Estimates from a network trained on simulations for known or invented materials (not first-principles results).

1. NaTl2GaF6 [Fm-3m], temperature: 300: ML-DFT (r2SCAN) κL (avg., isotopically pure, 300 K, r2SCAN-BTE) 0.89 W m-1 K-1